Formula  Space group  Functional  Remark  Result
tetragonal Ba4Ga5Sn6PdAu4  P-4m2  ML-r²SCAN  -  interband ε2 (0.5 eV) 69
monoclinic Rb2CsUTe4  P2/m  ML-r2SCAN+rVV10 shifted to the HSE06 gap  -  predicted onset above band gap 0.131 eV
amorphous Sb43Ge12Se45  -  ML-r2SCAN+rVV10  a learned potential made the glass  mean coordination 2.7
trigonal BaCaAu2P2  P-3m1  ML-r²SCAN  -  hydrostatic bulk modulus 66 GPa